Neural-network predictions for possibly hypothetical materials (not simulated directly).

At the ML-DFT-HSE06 level, CO4Si in I41/amd, #141 shows a clamped-ion dielectric permittivity ε(∞) of 2.59.

According to ML-DFT-r2SCAN, K4Mg4Sc2O9 in P4/mnc has an electronic contribution to the dielectric constant from r2SCAN of 3.08.